amorphous silver-germanium-tellurium-sulfur (14 at.% Ag, 19 at.% Ge, 24 at.% Te and 43 at.% S) by ML-r2SCAN+rVV10 (remark: a learned potential made the glass) → mass density (ρ) 4.57 g/cm^3